Surrogate-model predictions

Formula	Space group	Case	Method	Result
diamond cubic Si	Fd-3m	K on Si's site next to Zn on Si's site	ML-predicted DFT-HSE06	binding energy (positive if they attract) (Fermi level at mid-gap) 2.27 eV
calcium fluoride	#225	vacancy-Sb pair (v_F–Sb_Ca)	estimated DFT-HSE06	binding energy (positive if they attract) (Sb_Ca(-1) + v_F(+1) → Sb_Ca–v_F(0)) 1.39 eV